Estimated by a model fitted to DFT

formula	space group	system	theory	remark	result
4H-SiC	-	one Be atom in an interstitial position adjacent to the Sc-on-Si substitution	surrogate HSE06	shallow levels aren't counted	+1/-1 charge-state transition energy above the VBM 2.7 eV
monoclinic ZrO2	P21/c	Ge on Zr's site next to Mn on Zr's site	ML-HSE06	shallow levels aren't counted	ε(+1/0) − E_V 1.16 eV